Within ML-r2SCAN+rVV10, a-Si0.52Ta0.48O1.028N0.808 (remark: a learned potential made the glass) is found to have a density of 5.96 g/cm^3.

HfNb2O7 in P-1 was studied in ML-DFT-r2SCAN, where its electronic contribution to the dielectric constant from r2SCAN equals 4.99.

the interface between Mo8P5 and CdSe(000-1) was studied in ML-DFT-r2SCAN, where its interfacial energy γ equals 1.03 J m⁻².

Within ML-r2SCAN+rVV10, a-(ZnO)0.551(ZrO2)0.429(Ga2O3)0.02 (remark: a learned potential made the glass) is found to have a density of 5.52 g/cm^3.

Fe63Ca37 amorphous alloy (at.%) was studied in ML-DFT-r2SCAN (remark: a learned potential made the glass), where its density equals 4.05 g/cm^3.

Within ML-DFT-r2SCAN, the barium zinc palladium fluoride BaZn7Pd8F48 in P-1, #2 is found to have a high-frequency dielectric constant of 3.20.

Within ML-DFT-r2SCAN, Ba2In2O4(O2) in Amm2 is found to have a me* of 0.80 m_0.

a Pd4Se(001) (P-42_1c)/Mg2Ge(111) (Fm-3m) stack was studied in ML-r2SCAN+rVV10 with HSE06 band edges (remark: this method failed a lab check), where its electron Schottky barrier equals 0.24 eV.

The (211) surface of Ta3Cr2 in P4/mbm was studied in ML-DFT-r2SCAN, where its surface energy per unit area equals 2.87 J m⁻².

K2In2B5P2H9I2 in R3m, #160 was studied in ML-r2SCAN+rVV10, where its predicted band gap equals 2.72 eV.

Al0.5625Ga0.4375As0.8125P0.1875/Al0.875Ga0.125As0.8125P0.1875 on GaAs(001) was studied in ML-HSE06 with spin–orbit coupling (remark: this method failed a lab check), where its valence band offset ΔEv (positive if lower in Al0.875Ga0.125As0.8125P0.1875) equals 0.19 eV.

Within ML-r2SCAN+rVV10, a neutral Sr vacancy in Sr3Sn5S12 in Ia-3d (Sr-rich) is found to have a defect formation enthalpy ΔHf of 5.54 eV.

Within ML-r2SCAN with hybrid band edges, amorphous Hf0.7La0.3O1.59N0.18 on SiGe (remark: a learned potential made the glass; this method failed a lab check) is found to have a ΔEc (barrier for electrons) of 1.97 eV.

A v_Zn^{×} center in Ca-Ir-Zn compound CaIr2Zn4 in I4/mmm, #139 (Zn-rich conditions) was studied in ML-DFT-r2SCAN, where its defect formation enthalpy ΔHf equals 1.16 eV.

the thallium titanium oxide Tl4TiO4 in C2/m, #12 was studied in ML-r2SCAN0 (remark: without LO-TO splitting), where its maximum zone-center phonon frequency (no LO-TO splitting) equals 754 1/cm.

Within ML-r2SCAN+rVV10 with HSE06 band edges, a Ta_Zr center in ZrS2 (zirconium disulfide) in P6_3/mmc, #194 (growth conditions giving the lowest defect formation energy) (remark: further charges may be stable) is found to have a midgap formation energy of 0.02 eV.